ML-r²SCAN with HSE06's shift predicts that amorphous Sn77B23 oxide (remark: a learned potential made the glass; this method failed a lab check) has a predicted E_Tauc of 2.60 eV.
ML-r²SCAN with HSE06 band edges predicts that the interface between YGa₆ and AlN (0001) (remark: this method failed a lab check) has a Schottky barrier height for electrons of 2.20 eV.
ML-r²SCAN+rVV10 gives amorphous W62Li15Ba13B10 oxide (remark: a learned potential made the glass) a mass density of 5.34 g/cc.
an ML model of a dielectric-dependent hybrid with spin–orbit coupling gives Ba0.5Pb0.5ZrO3/SrZrO3 on SrZrO3(001) (remark: this method failed a lab check) a conduction band offset Ec(SrZrO₃) − Ec(Ba₀.₅Pb₀.₅ZrO₃) of 0.71 eV.
ML-HSE06 with spin–orbit coupling gives the Si₁₋ₓGeₓ (x = 0.84375)/ZnS₁₋ₓSeₓ (x = 0.25) heterojunction on a (110) GaAs substrate (remark: this method failed a lab check) a valence band offset Ev(Si₀.₁₅₆₂₅Ge₀.₈₄₃₇₅) − Ev(ZnS₀.₇₅Se₀.₂₅) of 1.78 eV.
ML-r2SCAN gives HfAl5N4 (space group C2/m) a bulk elastic modulus of 167 GPa.
ML-PBEsol with spin–orbit coupling predicts that FeNi4Ga6 (space group Immm) has an electrical resistivity at 300 K of 24.5 micro-ohm cm.
ML-HSE06 gives Fe2PbF8 (space group I-42m) a predicted E_gap of 4.40 eV.
ML-r²SCAN+rVV10 predicts that monoclinic Ti₄BN₃ (space group C2/m) has a rigidity modulus of 195 GPa.
ML-r2SCAN gives amorphous Ge61Zn19Sn11Se9 oxide (remark: a learned potential made the glass) a dielectric constant κ (static) of 8.5.
ML-r2SCAN gives orthorhombic HfAl₆Sn₂O₁₅ (space group Cmcm) (remark: without LO-TO splitting) a highest phonon wavenumber at q = 0 (without LO–TO splitting) of 910 1/cm.
ML-r2SCAN gives Si–La–O–N glass (20.7 at.% Si, 16.2 at.% La, 58.1 at.% O and 5 at.% N) (remark: a learned potential made the glass) an energy of formation (E_form) of -3.16 eV per atom.
ML-HSE06 gives triclinic Eu₅Si₃O₁₂F (space group P1̄) a predicted E_gap of 0.12 eV.
ML-r²SCAN and r²SCAN+rVV10 predicts that monoclinic ordered Cd₀.₅Zn₀.₅S (space group Cm) has a low-frequency dielectric constant of 8.7.
ML-r²SCAN+rVV10 predicts that the (100) surface plane of tetragonal ZrNb₇ (space group P4/mmm) has a surface energy per unit area of 2.41 J/m^2.
ML-r²SCAN with HSE06 band edges predicts that La5Si3 on BP(001) (remark: this method failed a lab check) has a Schottky barrier height for electrons of 0.91 eV.
an ML model of a dielectric-dependent hybrid with spin–orbit coupling gives BaHf0.25Ti0.75O3/PbHf0.25Sn0.75O3 on SrHfO3(001) (remark: this method failed a lab check) a conduction band offset Ec(PbHf₀.₂₅Sn₀.₇₅O₃) − Ec(BaHf₀.₂₅Ti₀.₇₅O₃) of 0.61 eV.
ML-r²SCAN+rVV10 with HSE06 band edges predicts that Mg (0001) (P6₃/mmc)/SiC₂N₄ (100) (Pn3̄m) (remark: this method failed a lab check) has a Schottky barrier height for electrons of 2.53 eV.
ML-r2SCAN predicts that tetragonal Pd₅Si₉P (space group P4̄2₁m) has a bulk elastic modulus of 137 GPa.
ML-r²SCAN+rVV10 predicts that rhombohedral LiP₂HSe₄ (space group R3) has a bulk elastic modulus of 17.5 GPa.
ML-r²SCAN+rVV10 predicts that NbMn₂Te₃ in bilayer form (remark: this method failed a lab check) has an energy per unit area required to separate the layers of 0.329 J/m^2.
ML-r2SCAN gives CsB4O6 (space group P-3) a rigidity modulus of 26.7 GPa.
ML-r2SCAN predicts that the interface between Ni₂Ga₃ and AlN (101̄0) has an interfacial energy γ of 2.26 J/m^2.
ML-r2SCAN gives the (110) surface plane of cubic Hf₂Sc₂InAu (space group Fm3̄m) a work function of 3.71 eV.
ML-r²SCAN+rVV10 predicts that BaCu₂S₂ (101) (Pnma) deposited on InSiTe₃ (0001) (P3̄1m) (remark: this method failed a lab check) has a work per unit area to separate the interface into two free surfaces of 0.51 J/m^2.
ML-HSE06 with spin–orbit coupling predicts that the Si₁₋ₓGeₓ (x = 0.25)/Si₀.₇₈₁₂₅Ge₀.₁₈₇₅Sn₀.₀₃₁₂₅ heterojunction on a (110) Si substrate (remark: this method failed a lab check) has a valence band offset Ev(Si₀.₇₅Ge₀.₂₅) − Ev(Si₀.₇₈₁₂₅Ge₀.₁₈₇₅Sn₀.₀₃₁₂₅) of -0.07 eV.
ML-r²SCAN+rVV10 gives triclinic C₁₀H₁₀Br₄I₂N₂O₂U (space group P1̄) a hole effective mass of 7.0 m_e.
ML-r2SCAN predicts that tetragonal La₂YAu₂ (space group P4/mbm) has a rigidity modulus of 14.9 GPa.
ML-r2SCAN predicts that trigonal Mg₄CaTa₃O₁₂ (space group P3m1) has a predicted E_gap of 0.00 eV.
ML-r2SCAN predicts that a solid solution of zirconium in rhodium at a temperature of 800 K has a grain-boundary segregation free energy ΔG_seg of -0.53 eV.
ML-r²SCAN+rVV10 predicts that amorphous Al41B36Si23 oxide (remark: a learned potential made the glass) has a mass density of 2.38 g/cc.
ML-r²SCAN and HSE06 gives tetragonal Mg₉Al₂Co₃Te₄O₂₄ (space group P4mm) a low-frequency dielectric constant of 9.4.